ML estimates for real and hypothetical materials (not simulated directly).

ErPt2 on Ge(001)
functional: ML-DFT-r2SCAN
interfacial energy: 0.39 J/m2

ErH2/SiGe(110) stack
functional: ML-DFT-r2SCAN
interfacial energy: 0.56 J/m2

HfNi2Si2 on Si(110), with segregated Sb
functional: ML-DFT-r2SCAN
interfacial energy: 1.30 J/m2

AuPb2/β-Ga2O3(100) stack
functional: ML-DFT-r2SCAN
interfacial energy: 0.99 J/m2

Ca5Ag3/Si(111) stack, with P segregation
functional: ML-DFT-r2SCAN
interfacial energy: -0.48 J/m2

Ni2In/SiGe(110) stack
functional: ML-DFT-r2SCAN
interfacial energy: -0.34 J/m2

Pd3Sn/ZnO(10-10) stack
functional: ML-DFT-r2SCAN
interfacial energy: 1.29 J/m2

VB2/InGaAs2(110) stack
functional: ML-DFT-r2SCAN
interfacial energy: 1.69 J/m2

PdAs2 on Si(001)
functional: ML-DFT-r2SCAN
interfacial energy: 0.73 J/m2

Y5Ge3/AlGaN2(0001) stack
functional: ML-DFT-r2SCAN
interfacial energy: 0.50 J/m2

ZrB2 on 3C-SiC(110)
functional: ML-DFT-r2SCAN
interfacial energy: 3.11 J/m2

Pt on c-BN(110)
functional: ML-DFT-r2SCAN
interfacial energy: 3.69 J/m2

YCo5/Ge(001) stack
functional: ML-DFT-r2SCAN
interfacial energy: 0.33 J/m2

Ni3Sn4/InGaAs2(001) stack
functional: ML-DFT-r2SCAN
interfacial energy: 0.84 J/m2

Zr5Pb3/InAs(001) stack
functional: ML-DFT-r2SCAN
interfacial energy: -0.54 J/m2

Ti3Cu4/GaN(000-1) stack
functional: ML-DFT-r2SCAN
interfacial energy: -0.23 J/m2

Pt3Zn/AlSb(001) stack
functional: ML-DFT-r2SCAN
interfacial energy: -1.05 J/m2

Zr3Ir/SiGe(110) stack
functional: ML-DFT-r2SCAN
interfacial energy: -0.34 J/m2

PdGa/CdSe(0001) stack
functional: ML-DFT-r2SCAN
interfacial energy: 0.85 J/m2

OsO2 on diamond(001)
functional: ML-DFT-r2SCAN
interfacial energy: 2.40 J/m2

NbN/4H-SiC(0001) stack
functional: ML-DFT-r2SCAN
interfacial energy: -0.13 J/m2

Y5Sn3 on β-Ga2O3(001)
functional: ML-DFT-r2SCAN
interfacial energy: -3.94 J/m2

AgZn/InAlAs2(110) stack
functional: ML-DFT-r2SCAN
interfacial energy: 0.68 J/m2

MoRh3/In2AsP(110) stack
functional: ML-DFT-r2SCAN
interfacial energy: 0.45 J/m2

AuCu/ZnSe(001) stack
functional: ML-DFT-r2SCAN
interfacial energy: 0.90 J/m2

NiSi/ZnSe(001) stack
functional: ML-DFT-r2SCAN
interfacial energy: 1.57 J/m2

ZrGe2/CdSe(0001) stack
functional: ML-DFT-r2SCAN
interfacial energy: -0.61 J/m2

Sn/H-terminated diamond(001) stack
functional: ML-DFT-r2SCAN
interfacial energy: 0.69 J/m2

Rh/3C-SiC(110) stack
functional: ML-DFT-r2SCAN
interfacial energy: 0.71 J/m2

LaCu2/InGaP2(110) stack
functional: ML-DFT-r2SCAN
interfacial energy: -1.38 J/m2

Ni2In/In2AsP(110) stack
functional: ML-DFT-r2SCAN
interfacial energy: 0.25 J/m2

Nb2AlC/AlP(001) stack
functional: ML-DFT-r2SCAN
interfacial energy: 0.70 J/m2